Properties predicted by machine learning for materials that may not exist (not calculations)

[ML-r2SCAN+U and HSE06] CoNaO4Ta (space group No. 7): elastic constant (C11) = 229 GPa
[ML-DFT (r2SCAN)] BiRhSnO (space group P4/nmm): elastic constant (C11) = 151 GPa
[ML-DFT (r2SCAN)] ZrP5 (space group P63/m): elastic constant (C11) = 100 GPa
[ML-DFT (r2SCAN)] BaCu7Rh3 (space group No. 123): elastic constant (C11) = 187 GPa
[ML-DFT (r2SCAN)] As4YZr (space group No. 152): elastic constant (C11) = 148 GPa
[ML-DFT (r2SCAN)] Ba4ErRu3O12 (space group Cm): elastic constant (C11) = 190 GPa
[ML-DFT (r2SCAN)] ThCuPSe (space group P3m1): elastic constant (C11) = 152 GPa
[ML-DFT (r2SCAN)] N3Nd2Zr3 (space group No. 85): elastic constant (C11) = 242 GPa
[ML-r2SCAN+U] AsLiMnO5 (space group No. 2): elastic constant (C11) = 193 GPa
[ML-DFT (r2SCAN)] Sr6(O2)7 (space group C2/m): elastic constant (C11) = 111 GPa
[ML-DFT (r2SCAN)] As7Co2Cr2SiY7 (space group No. 216): elastic constant (C11) = 144 GPa
[ML-DFT (r2SCAN)] Cu2OsB6 (space group Pbam): elastic constant (C11) = 480 GPa
[ML-DFT (r2SCAN)] Si2SrYZn2 (space group No. 164): elastic constant (C11) = 171 GPa
[ML-DFT (r2SCAN)] Au3Ge5Sr2 (space group No. 72): elastic constant (C11) = 108 GPa
[ML-DFT (r2SCAN)] Ba3Ga2 (space group No. 65): elastic constant (C11) = 33 GPa
[ML-DFT (r2SCAN)] Au2In3Sr2 (space group No. 12): elastic constant (C11) = 74 GPa